Estimated by a model fitted to DFT

surrogate r2SCAN+rVV10 gives ErMg(100) on Hf₂Si(211) a work of separation W_sep of 2.7 J/m².

surrogate r2SCAN+rVV10 gives YPt₂(100) on hexagonal GaN(11-20) (remark: this method failed a lab check: work of separation) a work of separation W_sep of 2.5 J/m².

surrogate r2SCAN+rVV10 predicts that the CaCO₃(10−14) (calcite type)/Cu(001) interface (remark: this method failed a lab check: a work of adhesion's change between two substrates) has a work of separation W_sep of 0.7 J/m².

surrogate r2SCAN+rVV10 predicts that SiC(111)B [F-43m] on HfS₂(0001) has a work of separation W_sep of 0.6 J/m².

surrogate r2SCAN+rVV10 gives Fm-3m Rh2P(111) on I-42d ZnCN2(110) (remark: this method failed a lab check: work of separation) a work of separation W_sep of 0.9 J/m².

surrogate r2SCAN+rVV10 gives MgPd(100) on BaTiF₆(10-10) (remark: this method failed a lab check: work of separation) a work of separation W_sep of 0.8 J/m².

surrogate r2SCAN+rVV10 predicts that rhombohedral BaTiO₃(11-20) on GdScO₃(001) has a work of separation W_sep of 2.8 J/m².

surrogate r2SCAN+rVV10 predicts that CaSO₄(100) on PtS(100) has a work of separation W_sep of 0.4 J/m².

surrogate r2SCAN+rVV10 predicts that BaPd(010) on In(110) has a work of separation W_sep of 1.3 J/m².

surrogate r2SCAN+rVV10 predicts that Ba₂MgWO₆(100) on Cu₂ZnSnSe₄(100) has a work of separation W_sep of 0.6 J/m².

surrogate r2SCAN+rVV10 predicts that K(100) on BaSnF₆(01-12) (remark: this method failed a lab check: work of separation) has a work of separation W_sep of 0.8 J/m².

surrogate r2SCAN+rVV10 predicts that NbSe₃(001) on Ta₅Ge₃(110) has a work of separation W_sep of 2.5 J/m².

surrogate r2SCAN+rVV10 gives Pbam Ru5Si3(010) on P4/nmm PaAs2(001) a work of separation W_sep of 2.9 J/m².

surrogate r2SCAN+rVV10 gives Ac(111) on InSiTe₃(0001) (remark: this method failed a lab check: work of separation) a work of separation W_sep of 1.6 J/m².

surrogate r2SCAN+rVV10 gives HfIr₃(100) on ZnSe(100) (remark: this method failed a lab check: work of separation) a work of separation W_sep of 2.9 J/m².

surrogate r2SCAN+rVV10 gives TiSb₂(110) on Nb₅B₆(010) a work of separation W_sep of 2.9 J/m².

surrogate r2SCAN+rVV10 predicts that the LiCl(110) (rock salt type)/Ce(001) interface (remark: this method failed a lab check: a work of adhesion's change between two substrates) has a work of separation W_sep of 0.6 J/m².

surrogate r2SCAN+rVV10 predicts that YZn(111) on Sb(01-15) has a work of separation W_sep of 2.6 J/m².

surrogate r2SCAN+rVV10 predicts that P4/mmm CuAu(001) on I4/mmm Gd2BiO2(101) has a work of separation W_sep of 1.6 J/m².

surrogate r2SCAN+rVV10 gives Mg(0001) on YB₁₂(110) a work of separation W_sep of 2.5 J/m².

surrogate r2SCAN+rVV10 predicts that Gd₂BiO₂(101) on YCuS₂(001) (remark: this method failed a lab check: work of separation) has a work of separation W_sep of 1.2 J/m².

surrogate r2SCAN+rVV10 predicts that Bi₂Se₃O₁₀(100) on AlF₃(01-12) has a work of separation W_sep of 0.5 J/m².

surrogate r2SCAN+rVV10 gives Ti₆Ge₅(011) on Zn(10-10) a work of separation W_sep of 2.6 J/m².

surrogate r2SCAN+rVV10 predicts that Ni₃P(110) on CdZnTe₂(001) [zincblende (100)] (remark: this method failed a lab check: work of separation) has a work of separation W_sep of 1.1 J/m².